1. IrY deposited on a-HfO<sub>2</sub>: ML-r²SCAN (remark: a learned potential made the glass) work of separation with slabs frozen at the interface geometry 3.2 J/m2
2. Re (P6<sub>3</sub>/mmc, hexagonal), dilute Si impurity: ML-r²SCAN solution energy E<sub>sol</sub> (elemental solute reference) 0.0 eV
3. VAl<sub>2</sub>Cd<sub>4</sub>Li<sub>5</sub>S<sub>12</sub> (C2, monoclinic): ML-r²SCAN E<sub>form</sub> -1.2 eV per atom
4. a-Ge<sub>27</sub>Ga<sub>9</sub>Te<sub>64</sub>: ML-r2SCAN with HSE06's shift (remark: a learned potential made the glass; this method failed a lab check) estimated Tauc gap energy E<sub>T</sub> 0.5 eV
5. RaGe4O9 (P-6c2), Ra migration by the interstitial mechanism, charge: 2, path: the easiest: ML-r2SCAN on a learned potential's paths migration energy barrier 2.3 eV
6. CuNaCs<sub>4</sub>O<sub>2</sub>S (P4/mmm, tetragonal): ML-r2SCAN+rVV10 estimated band gap E<sub>g</sub> 1.1 eV
7. KAuCeSe3 (Cmcm): ML-HSE06 electronic contribution to the dielectric constant 7.3
8. Th<sub>4</sub>Ta<sub>2</sub>Sc<sub>3</sub> (C2/m, monoclinic): ML-PBEsol bulk resistivity at room temperature 110 uOhm cm
9. Sn<sub>3</sub>P<sub>2</sub>Se<sub>6</sub> (2L): ML-r2SCAN+rVV10 (remark: this method failed a lab check) work of separation W<sub>sep</sub> 0.32 J/m2
10. TeS<sub>2</sub>O<sub>6</sub> (P321, trigonal): ML-HSE06 electronic contribution to the dielectric constant 3.8
11. Pd<sub>7</sub>VAs<sub>2</sub> (I4/mmm, tetragonal): ML-r²SCAN plasma energy 3.0 eV
12. C7H7Gd5Si2S (P-1): ML-r2SCAN+rVV10 shear modulus 41 GPa